Machine-learning estimates, not calculations

4H-SiC, Ag_C-As_C complex
functional: ML-HSE06
neutral complex dissociation energy: 2.31 eV

polar orthorhombic HfO2, S_O-Fe_i pair
functional: ML-predicted HSE06
binding energy of the +7 complex: -1.73 eV

Si-I, vanadium at an interstitial site complexed with substitutional Al
functional: estimated hybrid DFT (HSE06)
remark: shallow levels aren't counted
transition level above valence band (+1/0): 0.88 eV